Estimates, from a fitted model

Each compound, then its ML-estimated Debye temperature [kelvins]
BaNiZr = 172
CsPrSb2 = 154
LiCaP = 495
TiCdNi2Sb2 = 299
Cs8Tm6O49 = 196
La3Ni4Si13 [Pm-3n] = 474
Ca3ZnRhO6 = 427
CuTeIr = 213